Fm-3m Rh(100) on P63/mmc ScAl3C3(0001)
functional: ML-r2SCAN+rVV10 with HSE06 band edges
remark: this method failed a lab check
electron Schottky barrier: 0.76 eV

Cs2PbCl6(111) (Fm-3m) with a NiB(111) (Cmcm) overlayer
functional: ML-r2SCAN+rVV10 with HSE06 band edges
remark: this method failed a lab check
electron Schottky barrier: 0.02 eV

P6222 NbGe2(10-10) on Pnma YScO3(100)
functional: ML-r2SCAN+rVV10 with HSE06 band edges
remark: this method failed a lab check
electron Schottky barrier: 2.38 eV

BaSnO3(100) (Pm-3m) with an Al(111) (Fm-3m) overlayer, fit 3
functional: ML-r2SCAN+rVV10 with HSE06 band edges
remark: this method failed a lab check
electron Schottky barrier: -0.63 eV

P21/c MoO2(10-1) on Fm-3m CdO(100)
functional: ML-r2SCAN+rVV10 with HSE06 band edges
remark: this method failed a lab check
electron Schottky barrier: -0.88 eV

Fm-3m TaN(100) on P-3m1 MgI2(0001)
functional: ML-r2SCAN+rVV10 with HSE06 band edges
remark: this method failed a lab check
electron Schottky barrier: 0.19 eV

Im-3m Ta(100) on Pca21 PtGeSe(010)
functional: ML-r2SCAN+rVV10 with HSE06 band edges
remark: this method failed a lab check
electron Schottky barrier: 0.29 eV

LaCuO2(11-20) (R-3m) with a NbP(001) (I41md) overlayer, fit 3
functional: ML-r2SCAN+rVV10 with HSE06 band edges
remark: this method failed a lab check
electron Schottky barrier: 0.98 eV